# Approximate values from a learned model for possibly hypothetical materials (not calculations)

crystalline Mo3AlN4 electrode on HfSiO4 by ML-DFT-r2SCAN (remark: a learned potential made the glass) -> unrelaxed work of separation 1.44 J/m^2
Ni3Mn electrode on HfO2 by ML-DFT-r2SCAN (remark: a learned potential made the glass) -> unrelaxed work of separation 1.93 J/m^2
crystalline TaZrC2 electrode on HfO2, with 2 O/nm² at the interface by ML-DFT-r2SCAN (remark: a learned potential made the glass) -> unrelaxed work of separation 3.60 J/m^2
Ag3Ru electrode on ZrO2, with 4.5 O/nm² at the interface by ML-DFT-r2SCAN (remark: a learned potential made the glass) -> unrelaxed work of separation 2.44 J/m^2
AlLu3 electrode on ZrO2 by ML-DFT-r2SCAN (remark: a learned potential made the glass) -> unrelaxed work of separation 4.61 J/m^2
Mo3Ir electrode on ZrO2 by ML-DFT-r2SCAN (remark: a learned potential made the glass) -> unrelaxed work of separation 3.03 J/m^2
Ir3Pb on amorphous Al2O3 with 7 O/nm² between them by ML-DFT-r2SCAN (remark: a learned potential made the glass) -> unrelaxed work of separation 1.60 J/m^2
Ni3In electrode on HfO2 by ML-DFT-r2SCAN (remark: a learned potential made the glass) -> unrelaxed work of separation 1.00 J/m^2